compound  space group  case  theory  remark  result
Hf3Nb5Mo2O20  C2/c  interstitial oxygen (O_i)  ML-r²SCAN with HSE06 band edges  further charges may be stable  (+1/0) charge transition level above the VBM 0.3 eV
BaZnF4  Cmc21  barium vacancy hopping, ion charge: 2, path: the easiest  ML-HSE06 on a learned potential's paths  -  activation energy for migration 1.5 eV
Sn(100) on Y2SiO5(001) (X2 oxyorthosilicate structure)  -  -  ML-r²SCAN+rVV10 with HSE06 band edges  -  Schottky barrier to the conduction band 3.2 eV
La2PdPtCu  Pmn21  -  ML-r²SCAN  -  formation energy from the elements -0.8 eV atom⁻¹
MnSnAs  Pmmn  -  ML-r²SCAN+rVV10  -  formation energy from the elements -0.2 eV atom⁻¹
FeIrPt6  P4/m  -  ML-r²SCAN  -  modulus of elasticity in shear 93 GPa
Ti3V10Bi2O20  C2  -  ML-PBEsol+U, on the structure from r²SCAN+U  -  high-frequency relative permittivity 11
Ba3Sr3In4P8  C2/c  at 300 K  ML-r²SCAN  -  lattice thermal conductivity without isotope scattering 1.4 W/m-K
ScZrTc4  P63mc  (10-11) surface  ML-r²SCAN  -  work function 3.5 eV
CsKSiO3  Cmcm  -  ML-r²SCAN  -  effective mass (holes) 4 m_0
amorphous P0.8Ba0.2O0.85N0.37 on GaN  -  -  ML-r²SCAN with hybrid band edges  a learned potential made the glass; this method failed a lab check  CBO (insulator relative to the semiconductor) 3.6 eV
CoMnO3  R-3  -  ML-r²SCAN+U  without LO-TO splitting  highest-frequency Γ mode without LO–TO splitting 655 cm^-1